Estimated by a model fitted to DFT

Calculations on I-42d CaGeN2(101) on P-3m1 Hf2N2S(0001) with ML-estimated r²SCAN+rVV10 yield a work of interfacial separation of 1.5 J/m².

With ML-estimated r²SCAN+rVV10, we obtain for a hexagonal ZrTe(10-10)/cubic Nb3Te(100) stack a work of interfacial separation of 1.9 J/m².

Calculations on an orthorhombic FeAl6(001)/tetragonal Ti5Se4(100) stack with ML-estimated r²SCAN+rVV10 yield a work of interfacial separation of 1.3 J/m².

With ML-estimated r²SCAN+rVV10, we obtain for a tetragonal FePt(001)/tetragonal In(110) stack a work of interfacial separation of 2.9 J/m².

With ML-estimated r²SCAN+rVV10, we obtain for Fm-3m Au(100) on I213 Hg3S2Cl2(100) (remark: this method failed a lab check: work of separation) a work of interfacial separation of 0.8 J/m².

Calculations on Fm-3m Cu(100) on Fm-3m RbBr(100) with ML-estimated r²SCAN+rVV10 (remark: this method failed a lab check: work of separation) yield a work of interfacial separation of 0.4 J/m².

Calculations on a tetragonal Pd4S(100)/trigonal Ti2O(01-11) stack with ML-estimated r²SCAN+rVV10 yield a work of interfacial separation of 3.9 J/m².

Calculations on an orthorhombic TaB(010)/monoclinic Cu2SiS3(010) stack with ML-estimated r²SCAN+rVV10 (remark: this method failed a lab check: work of separation) yield a work of interfacial separation of 3.2 J/m².

Calculations on an orthorhombic SrSn(010)/monoclinic MgMoO4(110) stack with ML-estimated r²SCAN+rVV10 (remark: this method failed a lab check: work of separation) yield a work of interfacial separation of 0.6 J/m².

Calculations on an orthorhombic TaIrTe4(001)/TiSi2(010) (Cmcm) stack with ML-estimated r²SCAN+rVV10 yield a work of interfacial separation of 1.2 J/m².

With ML-estimated r²SCAN+rVV10, we obtain for a rhombohedral CuInO2(01-12)/orthorhombic SrY2O4(100) stack a work of interfacial separation of 1.3 J/m².

With ML-estimated r²SCAN+rVV10, we obtain for a hexagonal Zr5Si3(0001)/hexagonal CdS(10-10) stack (remark: this method failed a lab check: work of separation) a work of interfacial separation of 2.5 J/m².

With ML-estimated r²SCAN+rVV10, we obtain for a hexagonal LaCu2(10-11)/trigonal Cs2PtC2(10-10) stack (remark: this method failed a lab check: work of separation) a work of interfacial separation of 0.4 J/m².

Calculations on a cubic ZnCr2O4(110)/cubic PbF2(110) stack with ML-estimated r²SCAN+rVV10 yield a work of interfacial separation of 1.1 J/m².

Calculations on a rhombohedral LaCuO3(10-14)/cubic Co2MnGe(110) stack with ML-estimated r²SCAN+rVV10 yield a work of interfacial separation of 3.2 J/m².

With ML-estimated r²SCAN+rVV10, we obtain for a cubic Ti3AlN(100)/tetragonal Gd2BiO2(001) stack a work of interfacial separation of 2.2 J/m².